# ML estimates for known or invented materials

ML-r2SCAN+rVV10 gives monoclinic C10H16O2 (space group Cc, no. 9) a mean electron effective mass of 5 m_e.
ML-r2SCAN+rVV10 gives the (1 0 -1) surface plane of monoclinic ordered Mg0.75Cd0.25Sb (space group P2_1, no. 4) (from the bulk band edges) an ionization energy of 4.8 eV.